Surrogate-model predictions

Calculations on one K atom in an interstitial position directly beside the Cr_i defect in α-quartz SiO2 with ML-estimated HSE06 yield a complex binding energy for total charge +2 of -0.85 eV.